Estimates for ideal, clean interfaces

## rhombohedral PdCoO2(0001)/orthorhombic YSi(010) interface
ML-r²SCAN+rVV10 results
work of separation W_sep: 4.59 J/m^2

## orthorhombic NiGe(011)/β′-NbRu(110) interface
ML-r²SCAN+rVV10 results
work of separation W_sep: 3.65 J/m^2

## tetragonal YB4(100)/trigonal CaZn2P2(0001) interface
ML-r²SCAN+rVV10 results
remark: this method failed a lab check: work of separation
work of separation W_sep: 2.06 J/m^2

## P6/mmm ScB2(10-11) on I4/mmm TaNi2(112)
ML-r²SCAN+rVV10 results
work of separation W_sep: 4.26 J/m^2

## β-Mo2N(001)/orthorhombic CaTi2O4(001) interface
ML-r²SCAN+rVV10 results
work of separation W_sep: 2.36 J/m^2

## tetragonal CuAl2(101)/orthorhombic BiTi8O7(010) interface
ML-r²SCAN+rVV10 results
work of separation W_sep: 1.6 J/m^2

## hexagonal YB2(10-11)/orthorhombic HfTe5(010) interface
ML-r²SCAN+rVV10 results
work of separation W_sep: 1.02 J/m^2

## interface between Li(110) and Ta2O5(110)
ML-r²SCAN+rVV10 results
remark: this method failed a lab check: a work of adhesion's change between two substrates
work of separation W_sep: 2.15 J/m^2

## Fm-3m LuN(100) on P21/c Pb2O3(10-1)
ML-r²SCAN+rVV10 results
work of separation W_sep: 1.78 J/m^2

## monoclinic TiO(20-1)/cubic AuZn(100) interface
ML-r²SCAN+rVV10 results
work of separation W_sep: 2.42 J/m^2

## orthorhombic NiSi(011)/cubic LaZn(110) interface
ML-r²SCAN+rVV10 results
work of separation W_sep: 3.1 J/m^2

## L10 MnPt(001)/fcc Pd(111) interface
ML-r²SCAN+rVV10 results
work of separation W_sep: 4.48 J/m^2